{"compound": "film of P6₃/mmc Ti(101̄0) on P2/c MgWO₄(010)", "method": "ML-r2SCAN+rVV10 with HSE06 band edges", "remark": "this method failed a lab check", "Schottky barrier height for electrons [eV]": 0.42}
{"compound": "film of I4/mmm MoSi₂(001) on Pmc2₁ InGaN₂(100) [wurtzite (11-20)]", "method": "ML-r2SCAN+rVV10 with HSE06 band edges", "remark": "this method failed a lab check", "Schottky barrier height for electrons [eV]": -0.32}
{"compound": "film of Pm3̄m ZrIr₃(111) on Pnma NdRhO₃(100)", "method": "ML-r2SCAN+rVV10 with HSE06 band edges", "remark": "this method failed a lab check; 4f levels left out", "Schottky barrier height for electrons [eV]": 0.96}
{"compound": "film of I4̄3d Y₂C₃(100) on P4₂/mnm GeO₂(110)", "method": "ML-r2SCAN+rVV10 with HSE06 band edges", "remark": "this method failed a lab check", "Schottky barrier height for electrons [eV]": 0.03}
{"compound": "film of C2/m NbTe₂(201̄) on P6₃mc GaN(112̄0)", "method": "ML-r2SCAN+rVV10 with HSE06 band edges", "remark": "this method failed a lab check", "Schottky barrier height for electrons [eV]": 1.84}
{"compound": "P63/mmc NiAs(10-10) on I-42d ZnSiAs2(100)", "method": "ML-r2SCAN+rVV10 with HSE06 band edges", "remark": "this method failed a lab check", "Schottky barrier height for electrons [eV]": 1.22}
{"compound": "Pm-3n Mo3Ga(100) on Pna21 BeSiN2(100)", "method": "ML-r2SCAN+rVV10 with HSE06 band edges", "remark": "this method failed a lab check", "Schottky barrier height for electrons [eV]": 3.40}
{"compound": "film of Pm3̄m FeRh(100) on I4̄2m Cu₂HgGeS₄(110)", "method": "ML-r2SCAN+rVV10 with HSE06 band edges", "remark": "this method failed a lab check", "Schottky barrier height for electrons [eV]": 0.37}
{"compound": "Pm-3m ScAl3(100) on Pnma BaSi2O5(100)", "method": "ML-r2SCAN+rVV10 with HSE06 band edges", "remark": "this method failed a lab check", "Schottky barrier height for electrons [eV]": 1.30}
{"compound": "Im-3m W(110) on Cmcm Sr2Ta2O7(010)", "method": "ML-r2SCAN+rVV10 with HSE06 band edges", "remark": "this method failed a lab check", "Schottky barrier height for electrons [eV]": -0.03}
{"compound": "film of Fm3̄m ScS(100) on P4₂/mnm SnO₂(110), lattice match 2", "method": "ML-r2SCAN+rVV10 with HSE06 band edges", "remark": "this method failed a lab check", "Schottky barrier height for electrons [eV]": -0.56}
{"compound": "film of Cmcm TaB(010) on I4̄3m Li₃NbO₄(100)", "method": "ML-r2SCAN+rVV10 with HSE06 band edges", "remark": "this method failed a lab check", "Schottky barrier height for electrons [eV]": 0.93}
{"compound": "Fm-3m LaTe(100) on C2/c LuNbO4(010)", "method": "ML-r2SCAN+rVV10 with HSE06 band edges", "remark": "this method failed a lab check", "Schottky barrier height for electrons [eV]": 0.40}
{"compound": "P63/mmc Ti2AlC(0001) on P21/c As2Se3(010), fit 2", "method": "ML-r2SCAN+rVV10 with HSE06 band edges", "remark": "this method failed a lab check", "Schottky barrier height for electrons [eV]": 1.25}
{"compound": "film of Im3̄m Fe(100) on Pnma SrSnO₃(010), lattice match 3", "method": "ML-r2SCAN+rVV10 with HSE06 band edges", "remark": "this method failed a lab check", "Schottky barrier height for electrons [eV]": 0.45}
{"compound": "Pm-3m Ti3AlC(110) on Cmc21 Bi2SiO5(100)", "method": "ML-r2SCAN+rVV10 with HSE06 band edges", "remark": "this method failed a lab check", "Schottky barrier height for electrons [eV]": 1.12}
{"compound": "Im-3m Fe(110) on Cmcm KCuO2(010)", "method": "ML-r2SCAN+rVV10 with HSE06 band edges", "remark": "this method failed a lab check", "Schottky barrier height for electrons [eV]": 1.51}
{"compound": "film of P6₃/mmc Ru(101̄0) on P4̄m2 InGaP₂(100) [zincblende (110)]", "method": "ML-r2SCAN+rVV10 with HSE06 band edges", "remark": "this method failed a lab check", "Schottky barrier height for electrons [eV]": 0.72}
{"compound": "film of R3̄m Bi(011̄2) on R3̄c TeO₃(112̄0), lattice match 2", "method": "ML-r2SCAN+rVV10 with HSE06 band edges", "remark": "this method failed a lab check", "Schottky barrier height for electrons [eV]": -0.17}
{"compound": "film of I4/mmm TiAl₃(101) on Fm3̄m MgS(100)", "method": "ML-r2SCAN+rVV10 with HSE06 band edges", "remark": "this method failed a lab check", "Schottky barrier height for electrons [eV]": 0.88}
{"compound": "film of P6₃/mmc ZrNi₃(101̄0) on R3̄m LaCuO₂(011̄2)", "method": "ML-r2SCAN+rVV10 with HSE06 band edges", "remark": "this method failed a lab check", "Schottky barrier height for electrons [eV]": 1.33}
{"compound": "Fm-3m Rh(110) on Pm-3m BaSnO3(100)", "method": "ML-r2SCAN+rVV10 with HSE06 band edges", "remark": "this method failed a lab check", "Schottky barrier height for electrons [eV]": 0.07}
{"compound": "film of P6₃/mmc Ru(0001) on P4₃2₁2 ZnP₂(001)", "method": "ML-r2SCAN+rVV10 with HSE06 band edges", "remark": "this method failed a lab check", "Schottky barrier height for electrons [eV]": 0.83}
{"compound": "film of Fm3̄m NbN(100) on Ia3̄ Y₂O₃(110)", "method": "ML-r2SCAN+rVV10 with HSE06 band edges", "remark": "this method failed a lab check", "Schottky barrier height for electrons [eV]": 1.44}